The following values are all machine-learning estimates of the named functional's results, rather than calculations or measurements. Some random noise has been added.

Note on a layer of Pb(111) on a substrate of CrB-type NbB(010) with fluorine at 0.82 monolayer coverage sandwiched between them (remark: not checked against measurements): interfacial work of separation (both surfaces relaxed, impurity retained by the one that binds it more strongly) with estimated r2SCAN is about 0.52 J/m².
Turning to Ti on Ge's site next to interstitial Pd in diamond-cubic Ge (Fd-3m), the estimated HSE06 binding energy Eb (neutral pair from neutral constituents, > 0 is attractive) amounts to about 1.3 eV.
Question: For the Au_C–Re_C complex in cubic diamond (C), what is the binding energy (positive if they attract) (between neutral defects) in estimated HSE06? Answer: 2.1 eV.
Estimated HSE06 predicts the neutral-interstitial binding energy for a monovacancy with two In substituted in its first shell in diamond-cubic Ge after capturing the palladium interstitial to be 2.2 eV.
At the estimated HSE06 level, the interstitial-to-cluster binding energy for the defect in diamond-cubic Ge made by adding a single molybdenum interstitial to the vacancy-centred NV cluster (remark: all defects neutral) is 4.31 eV.
For CrB-type VB(101) covered first with chlorine at a dose of 1.3e15 cm^-2 and then with Cu(111) (remark: this method has passed no lab check, and failed one on pairs that react), the relaxed separation work (lower of the values for leaving the impurity on the film or on the substrate) at the estimated r²SCAN+rVV10 level of theory is 1.73 J/m².
When the W_i defect located at the Si(110)/Pt3In boundary (remark: an idealized interface) is treated with estimated r2SCAN, the segregation energy (negative when the best interface site is more stable than a site inside the semiconductor) is about -2.8 eV.
Within estimated r2SCAN, the segregation energy for one aluminum atom in an interstitial position at the interface between Pt5Ga3 and Si(001) (remark: an idealized interface) comes to -2.47 eV.
The binding energy Eb (energy released on pairing) for neutral defects for vanadium on Mo's site next to interstitial Ru in 2H-MoS2 (P63/mmc), according to estimated HSE06, is 1.12 eV.
